Values estimated by a neural network for materials that may not exist (not first-principles results)

ML-r²SCAN predicts that the (100) face of barium bismuth silver sulfide (BaBiAgS₃) (C2/m, no. 12) has an ionization potential of 4.77 eV. ML-r²SCAN predicts that the (011̄1) face of rubidium lead bromide (Rb₂PbBr₆) (P3̄m1, no. 164) has an ionization potential of 7.08 eV. ML-r2SCAN+U gives the (110) face of HgMn₂Si₂O₇ (C2/c, no. 15) an ionization potential of 5.99 eV. ML-r²SCAN predicts that the (100) face of Bi₃S₄Cl (C2/m, no. 12) has an ionization potential of 6.28 eV.